According to ML-r²SCAN, LiHf2MgIn5Cu in Pbam has a Drude plasma frequency of 4.14 eV.

At the ML-r2SCAN+rVV10 with HSE06 band edges level, the point defect V_Nb in triclinic NbTe2Cl2 in P-1 (optimal growth conditions for forming the defect) (remark: further charges may be stable) shows a formation energy ΔE_f with the Fermi level at the center of the bandgap of 1.59 eV.

At the ML-r2SCAN+rVV10 level, a (103) slab of tetragonal yttrium oxyselenide in I4/mmm shows a surface energy γ of 1.04 J/m2.

According to ML-r2SCAN+rVV10, Bi2O2Te(103) [I4/mmm]/CaSe(100) [Fm-3m] (remark: this method failed a lab check) has an ideal work of separation of 0.67 J/m2.

At the ML-r2SCAN+rVV10 level, the 1L GeS/IrO2(110) interface shows a work of adhesion W_adh for rigid separation of 2.77 J/m2.

According to ML-r2SCAN+rVV10, Si(100) [Fd-3m]/CuBS2(101) [I-42d] (remark: this method failed a lab check) has an ideal work of separation of 1.57 J/m2.

At the ML-r²SCAN level, the (010) surface of La2Si2O7 in Pnma (from the bulk band edges) shows an E_vac − E_VBM of 5.45 eV.

At the ML-r2SCAN+rVV10 level, rhombohedral HgBiIn in R3m shows a rigidity modulus of 8.0 GPa.

At the ML-HSE level, monoclinic magnesium metaphosphate in C2/c shows a predicted E_g of 7.88 eV.

According to ML-r2SCAN+rVV10, monoclinic C7H4BrPbO3 in P21/c has a predicted E_g of 3.04 eV.

According to ML-r2SCAN+rVV10 with HSE06 band edges, a CaI2(0001) [P-3m1]/HfO2(100) [P42/nmc] stack, lattice match 3 has a valence-band edge of CaI2 above that of HfO2 of 0.02 eV.

At the ML-r2SCAN with HSE06 band edges level, the ZnO(10-10)–Ru2Si interface (remark: this method failed a lab check) shows an electron injection barrier of -0.12 eV.

According to ML-r²SCAN, a largely disordered BeW electrode on a-Al2O3, interfacial oxygen 4.5 nm⁻² (remark: a learned potential made the glass) has a work of adhesion W_ad for rigid separation of 2.14 J/m2.

According to ML-r²SCAN, Ti3TlGe in Pm-3m has a predicted E_g of 0.00 eV.

According to an ML model of a dielectric-dependent hybrid with spin–orbit coupling, the β-Ga0.75Al1.25O3–β-Ga1.25Al0.75O3 heterointerface (substrate: β-AlIn0.5Ga0.5O3(001)) (remark: this method failed a lab check) has a conduction-band edge of β-Al0.75Ga1.25O3 above that of β-Al1.25Ga0.75O3 of -0.46 eV.

According to ML-r2SCAN and r2SCAN+rVV10, rhombohedral Cs3Rb3I4O in R-3m has a static ε_r of 6.14.

At the ML-r²SCAN level, tetragonal Y3WMg3Ge2 in P41 shows a predicted E_g of 0.00 eV.

According to an ML model of a learned potential, amorphous Te32Ga14S15Se39 has a mass density (ρ) of 4.70 g cm⁻³.

At the ML-r2SCAN with HSE06 band edges level, interstitial Mn in RbCuMnSe2 in I-4m2 (remark: further charges may be stable) shows a donor level (+/0) above E_v of 1.89 eV.

According to ML-r²SCAN, a (110) slab of cubic YPdAgAu in F-43m has a work function φ of 3.75 eV.

At the ML-r2SCAN+rVV10 level, VRh3(111) [Pm-3m]/K2Te(111) [Fm-3m] (remark: this method failed a lab check) shows an ideal work of separation of 0.83 J/m2.

According to ML-r2SCAN+rVV10 with HSE06 band edges, a film of Co2FeAl(110) [Fm-3m] on Cu2ZnGeSe4(101) [I-42m] (remark: this method failed a lab check) has an electron injection barrier of 0.15 eV.

At the ML-r2SCAN+rVV10 with HSE06 band edges level, a C(100) [Fd-3m]/LaAlO3(01-12) [R-3c] stack, lattice match 3 shows a valence-band edge of C above that of LaAlO3 of 1.56 eV.

According to ML-r²SCAN, the (111) surface of K2PdF5 in Cmcm (from the bulk band edges) has an E_vac − E_VBM of 6.01 eV.

According to ML-r2SCAN with HSE06 band edges, the InAlP2(001)–RhGa interface (remark: this method failed a lab check) has an electron injection barrier of 1.16 eV.

According to ML-r2SCAN+rVV10, Hg3In2Te6 in R3 (remark: without LO-TO splitting) has a top zone-centre optical mode of 174 cm-1.

According to ML-r2SCAN with HSE06 band edges, the point defect Ga_Ag in monoclinic AgCdGaSe3 in Cm (optimal growth conditions for forming the defect) (remark: further charges may be stable) has a formation energy ΔE_f with the Fermi level at the center of the bandgap of 0.62 eV.

According to ML-HSE, triclinic C20H18CdN2O10 in P-1 has a predicted E_g of 3.53 eV.

At the ML-r2SCAN+rVV10 level, KCuS4 in P212121 shows a rigidity modulus of 13.0 GPa.

At the ML-r²SCAN level, hexagonal LaHo3(OH)12 in P-6 shows a high-frequency dielectric constant ε_∞ of 3.11.

According to ML-r2SCAN with HSE06 band edges, the point defect N_O in cubic Ta4BeCd7Co4O24 in Fm-3m (optimal growth conditions for forming the defect) (remark: further charges may be stable) has a formation energy ΔE_f with the Fermi level at the center of the bandgap of 3.34 eV.

At the ML-r2SCAN+rVV10 level, a (10-17) slab of rhombohedral Nd3Cu3Sb4 in R3m shows a surface energy γ of 1.13 J/m2.